Machine-learning estimates, not calculations

At the surrogate r²SCAN+rVV10 level, hexagonal BaAg5(10-10) on a 1T-PtTe2(0001) substrate shows a work of separation (WoS) of 1.13 J/m².
At the surrogate r²SCAN+rVV10 level, tetragonal CuMnAs(100) on an enargite-type Cu3PSe4(010) substrate (remark: this method failed a lab check: work of separation) shows a work of separation (WoS) of 1.52 J/m².
According to surrogate r²SCAN+rVV10, hexagonal Ru(0001) on an orthorhombic BaPd(010) substrate has a work of separation (WoS) of 1.85 J/m².
According to surrogate r²SCAN+rVV10, P6/mmm TaB2(10-11) on R-3m RbTbSe2(11-20) (remark: this method failed a lab check: work of separation) has a work of separation (WoS) of 0.86 J/m².
According to surrogate r²SCAN+rVV10, 3C-Ag(110) on a tetragonal CuInSe2(110) substrate (remark: this method failed a lab check: work of separation) has a work of separation (WoS) of 1.09 J/m².
At the surrogate r²SCAN+rVV10 level, tetragonal Pd4S(110) on a face-centered cubic Pt(110) substrate shows a work of separation (WoS) of 3.57 J/m².
At the surrogate r²SCAN+rVV10 level, R-3c NdAlO3(0001) on Pnma BaCO3(100) shows a work of separation (WoS) of 1.08 J/m².
At the surrogate r²SCAN+rVV10 level, L12 NbRh3(110) on a hexagonal MoC(11-20) substrate shows a work of separation (WoS) of 4.7 J/m².
According to surrogate r²SCAN+rVV10, P63/mmc Re(10-10) on Pm-3m TmIn3(110) has a work of separation (WoS) of 3.24 J/m².
At the surrogate r²SCAN+rVV10 level, orthorhombic PtSi(011) on a cubic TmAu(111) substrate shows a work of separation (WoS) of 3.04 J/m².
At the surrogate r²SCAN+rVV10 level, tetragonal WB(001) on a rhombohedral Sb2Te3(0001) substrate (remark: this method failed a lab check: work of separation) shows a work of separation (WoS) of 0.92 J/m².
At the surrogate r²SCAN+rVV10 level, Pmc21 AlGaN2(100) [wurtzite (11-20)] on Pnma BaBr2(001) shows a work of separation (WoS) of 0.5 J/m².
At the surrogate r²SCAN+rVV10 level, cubic GaAs(110) on a tetragonal ZnSnAs2(110) substrate shows a work of separation (WoS) of 1.64 J/m².
At the surrogate r²SCAN+rVV10 level, tetragonal Nb3B2(110) on a fcc Cu(111) substrate shows a work of separation (WoS) of 3.64 J/m².
At the surrogate r²SCAN+rVV10 level, body-centered cubic Mo(111) on a cubic TiW(111) [bcc (111)] substrate shows a work of separation (WoS) of 7.36 J/m².
According to surrogate r²SCAN+rVV10, F-43m CdS(110) on P4/nmm LaSF(101) has a work of separation (WoS) of 0.64 J/m².
At the surrogate r²SCAN+rVV10 level, cubic CeO2(110) on a rhombohedral InSe(0001) substrate shows a work of separation (WoS) of 0.34 J/m².
At the surrogate r²SCAN+rVV10 level, cubic ZrIr3(100) on a trigonal CaZn2As2(10-11) substrate (remark: this method failed a lab check: work of separation) shows a work of separation (WoS) of 3.04 J/m².
At the surrogate r²SCAN+rVV10 level, tetragonal HgI2(001) on a cubic YNiBi(110) substrate shows a work of separation (WoS) of 1.38 J/m².
At the surrogate r²SCAN+rVV10 level, 3C-Ag(100) on a CuAu-type NbIr(101) substrate shows a work of separation (WoS) of 2.73 J/m².
According to surrogate r²SCAN+rVV10, orthorhombic Cu2GeTe3(121) on an orthorhombic perovskite YScO3(110) substrate (remark: this method failed a lab check: work of separation) has a work of separation (WoS) of 0.86 J/m².
According to surrogate r²SCAN+rVV10, tetragonal Cu2ZnSiTe4(103) on a hexagonal WSe2(0001) substrate has a work of separation (WoS) of 0.24 J/m².
According to surrogate r²SCAN+rVV10, P4/mbm YB4(100) on P6/mmm TaB2(0001) has a work of separation (WoS) of 2.99 J/m².
According to surrogate r²SCAN+rVV10, cubic Mo3Ge(100) on a tetragonal K2PdCl4(001) substrate (remark: this method failed a lab check: work of separation) has a work of separation (WoS) of 1.62 J/m².
According to surrogate r²SCAN+rVV10, cubic LaH2(111) on a fluorite-type PtIn2(111) substrate has a work of separation (WoS) of 1.33 J/m².
At the surrogate r²SCAN+rVV10 level, oP10-CrB4(001) on an orthorhombic BaPd(010) substrate shows a work of separation (WoS) of 1.76 J/m².
At the surrogate r²SCAN+rVV10 level, P-3m1 NiTe2(0001) on Fm-3m YN(100) (remark: this method failed a lab check: work of separation) shows a work of separation (WoS) of 0.79 J/m².
According to surrogate r²SCAN+rVV10, cubic HfRu(110) on a trigonal AgScSe2(10-14) substrate (remark: this method failed a lab check: work of separation) has a work of separation (WoS) of 2.18 J/m².
According to surrogate r²SCAN+rVV10, Pd(001) on SrHfO3(001) (orthorhombic perovskite structure) (remark: this method failed a lab check: a work of adhesion's change between two substrates) has an interfacial cleavage energy of 1.5 J/m².
At the surrogate r²SCAN+rVV10 level, tetragonal Mo5Si3(110) on a fcc Cu(100) substrate shows a work of separation (WoS) of 3.66 J/m².
According to surrogate r²SCAN+rVV10, cubic LaMg2(100) on a defect chalcopyrite ZnAl2Te4(100) substrate (remark: this method failed a lab check: work of separation) has a work of separation (WoS) of 1.57 J/m².
At the surrogate r²SCAN+rVV10 level, a NiAl(110) coating on RuSi(110) (caesium chloride type) (remark: this method has passed no lab check, and failed one on pairs that react) shows an interfacial cleavage energy of 3.55 J/m².